Estimated by a model fitted to DFT

At the estimated r2SCAN+rVV10 level, orthorhombic HfSi(001)/tetragonal NbIr(101) shows a work of separation of 3.81 J/m².
At the estimated r2SCAN+rVV10 level, cubic InAs(100)/cubic Cs₂GeF₆(110) shows a work of separation of 0.3 J/m².
According to estimated r2SCAN+rVV10, a Sr(001)/MgF₂(101) stack (remark: this method failed a lab check: a work of adhesion's change between two substrates) has a work of separation of 0.54 J/m².
According to estimated r2SCAN+rVV10, Pbam Ru5Si3(110) on P-3m1 Co2AlSi2(11-20) has a work of separation of 3.91 J/m².
According to estimated r2SCAN+rVV10, tetragonal Ir₃Si(110)/orthorhombic ScGe(010) has a work of separation of 4.79 J/m².
According to estimated r2SCAN+rVV10, cubic CoAl(111)/hexagonal Tl(0001) has a work of separation of 2.22 J/m².
According to estimated r2SCAN+rVV10, P4/nmm TaMoN(001) on P4/mmm TiAl(001) has a work of separation of 3.78 J/m².
At the estimated r2SCAN+rVV10 level, P-31m SrSb2O6(11-20) on P6322 BaAl2O4(0001) shows a work of separation of 2.28 J/m².
At the estimated r2SCAN+rVV10 level, cubic ScNi₂(110)/trigonal GeO₂(101̄1) (remark: this method failed a lab check: work of separation) shows a work of separation of 3.19 J/m².
According to estimated r2SCAN+rVV10, P63/mmc Tm(10-10) on Ibam V6Si5(011) has a work of separation of 3.19 J/m².
According to estimated r2SCAN+rVV10, Pnma Co2Si(001) on R-3c GaF3(10-14) (remark: this method failed a lab check: work of separation) has a work of separation of 1.1 J/m².
At the estimated r2SCAN+rVV10 level, trigonal Li₂CeN₂(0001)/hexagonal ZnO(101̄0) shows a work of separation of 1.33 J/m².
According to estimated r2SCAN+rVV10, hexagonal Ni₃N(101̄1)/cubic Rh(111) has a work of separation of 4.21 J/m².
At the estimated r2SCAN+rVV10 level, cubic Ca(111)/tetragonal TaAs(103) shows a work of separation of 2.1 J/m².
At the estimated r2SCAN+rVV10 level, tetragonal MnPd(110)/cubic Pt(111) shows a work of separation of 4.11 J/m².
According to estimated r2SCAN+rVV10, Im-3m Ta(100) on Fm-3m SnTe(100) (remark: this method failed a lab check: work of separation) has a work of separation of 2.64 J/m².
According to estimated r2SCAN+rVV10, R-3m PdCoO2(01-15) on P42/mnm TiO2(100) (remark: this method failed a lab check: work of separation) has a work of separation of 1.26 J/m².
According to estimated r2SCAN+rVV10, P63/mmc Nb2GaC(0001) on Fm-3m Rb2Se(111) (remark: this method failed a lab check: work of separation) has a work of separation of 0.76 J/m².
According to estimated r2SCAN+rVV10, cubic LaAlO₃(110)/cubic BN(110) has a work of separation of 1.87 J/m².
At the estimated r2SCAN+rVV10 level, hexagonal Cr₂AlC(101̄0)/orthorhombic Pd₂B(010) shows a work of separation of 2.39 J/m².
According to estimated r2SCAN+rVV10, orthorhombic HfGe₂(010)/cubic TbZn(110) has a work of separation of 2.57 J/m².
According to estimated r2SCAN+rVV10, cubic Ba₃SnO(100)/hexagonal HfB₂(0001) has a work of separation of 2.46 J/m².
At the estimated r2SCAN+rVV10 level, F-43m ZnSe(110) on I4/mmm Dy2O2Te(103) shows a work of separation of 0.59 J/m².
At the estimated r2SCAN+rVV10 level, cubic Mo₃Ge(111)/cubic MgCu₂(100) shows a work of separation of 3.35 J/m².
According to estimated r2SCAN+rVV10, Ni(001) on PbF2(110) (fluorite structure) (remark: this method failed a lab check: a work of adhesion's change between two substrates) has a work of separation of 0.9 J/m².
At the estimated r2SCAN+rVV10 level, cubic ScPd₃(100)/hexagonal Ti₂GaC(0001) shows a work of separation of 4.61 J/m².
At the estimated r2SCAN+rVV10 level, orthorhombic CaAg(001)/trigonal Ni₂In₃(0001) shows a work of separation of 2.03 J/m².
According to estimated r2SCAN+rVV10, cubic TbZn(110)/monoclinic HfTe₃(001) has a work of separation of 1.65 J/m².
At the estimated r2SCAN+rVV10 level, P4/mmm NbIr(110) on Pnma Ni3B(011) shows a work of separation of 4.84 J/m².
According to estimated r2SCAN+rVV10, Pnnm RuAs2(010) on R-3m B6O(0001) has a work of separation of 2.68 J/m².
According to estimated r2SCAN+rVV10, tetragonal Sn(100)/trigonal Ba₅Nb₄O₁₅(0001) (remark: this method failed a lab check: work of separation) has a work of separation of 0.41 J/m².
According to estimated r2SCAN+rVV10, Fd-3m YRh2(110) on Fm-3m CoSi2(110) has a work of separation of 4.24 J/m².